Machine-learning estimates, not calculations

| formula | method | remark | result |
|---|---|---|---|
| Fm-3m Pb(100) on Pm-3m TbZn(110) | ML-estimated r²SCAN+rVV10 | - | work of separation (WoS) 1.6 J/m2 |
| P-3m1 SiTe2(0001) on F-43m GaAs(110) | ML-estimated r²SCAN+rVV10 | this method failed a lab check: work of separation | work of separation (WoS) 0.25 J/m2 |
| Fm-3m HfO2(111) on Fm-3m CaSe(100) | ML-estimated r²SCAN+rVV10 | - | work of separation (WoS) 0.64 J/m2 |
| cubic TiW(110) [bcc (110)]/cubic HfO2(110) | ML-estimated r²SCAN+rVV10 | this method failed a lab check: work of separation | work of separation (WoS) 2.47 J/m2 |
| orthorhombic ScGe2(010)/B2 TbMg(110) | ML-estimated r²SCAN+rVV10 | - | work of separation (WoS) 2.27 J/m2 |
| P6/mmm SrAg5(0001) on Cm AlGa3N4(010) [wurtzite (11-20)] | ML-estimated r²SCAN+rVV10 | this method failed a lab check: work of separation | work of separation (WoS) 1.37 J/m2 |
| fcc Pt(111)/orthorhombic TiGe2(010) | ML-estimated r²SCAN+rVV10 | - | work of separation (WoS) 3.77 J/m2 |
| Pm-3m AuZn(111) on P63mc MoN(10-11) | ML-estimated r²SCAN+rVV10 | - | work of separation (WoS) 2.35 J/m2 |
| hexagonal MgB2(10-10)/monoclinic Y2GeO5(20-1) | ML-estimated r²SCAN+rVV10 | this method failed a lab check: work of separation | work of separation (WoS) 2.4 J/m2 |
| rhombohedral Ni3Se2(10-11)/tetragonal MgSiAs2(101) | ML-estimated r²SCAN+rVV10 | this method failed a lab check: work of separation | work of separation (WoS) 0.88 J/m2 |
| orthorhombic InGaN2(100) [wurtzite (11-20)]/zinc-blende BeTe(110) | ML-estimated r²SCAN+rVV10 | - | work of separation (WoS) 1.06 J/m2 |
| A15 Nb3Au(110)/fcc Cu(111) | ML-estimated r²SCAN+rVV10 | - | work of separation (WoS) 3.82 J/m2 |
| cubic LaMg2(110)/bcc Ra(110) | ML-estimated r²SCAN+rVV10 | - | work of separation (WoS) 0.93 J/m2 |
| fcc Au(111)/cubic RbAu(110) | ML-estimated r²SCAN+rVV10 | this method failed a lab check: work of separation | work of separation (WoS) 1.1 J/m2 |
| Fm-3m ThGe(100) on Fm-3m Ir(100) | ML-estimated r²SCAN+rVV10 | - | work of separation (WoS) 4.43 J/m2 |
| bcc Nb(110)/hexagonal Ni3N(11-21) | ML-estimated r²SCAN+rVV10 | - | work of separation (WoS) 4.93 J/m2 |
| tetragonal TiGa3(001)/marcasite-type CuSe2(010) | ML-estimated r²SCAN+rVV10 | - | work of separation (WoS) 2.3 J/m2 |
| tetragonal WSi2(001)/orthorhombic CuSbS2(001) | ML-estimated r²SCAN+rVV10 | this method failed a lab check: work of separation | work of separation (WoS) 1.36 J/m2 |
| bcc Li(111)/hexagonal YCu5(11-21) | ML-estimated r²SCAN+rVV10 | - | work of separation (WoS) 1.92 J/m2 |
| trigonal NiTe2(0001)/C40 TaGe2(0001) | ML-estimated r²SCAN+rVV10 | - | work of separation (WoS) 1.29 J/m2 |
| Cmcm NiB(111) on Pnma TiSi(001) | ML-estimated r²SCAN+rVV10 | - | work of separation (WoS) 2.76 J/m2 |
| Ti(0001)/HfO2(111) (baddeleyite type) | ML-estimated r²SCAN+rVV10 | this method failed a lab check: a work of adhesion's change between two substrates | interfacial cleavage energy 2.78 J/m2 |
| fcc Ag(100)/rhombohedral KSmS2(0001) | ML-estimated r²SCAN+rVV10 | this method failed a lab check: work of separation | work of separation (WoS) 0.25 J/m2 |
| trigonal Co2AlSi2(01-11)/cubic ScPt3(111) | ML-estimated r²SCAN+rVV10 | - | work of separation (WoS) 3.48 J/m2 |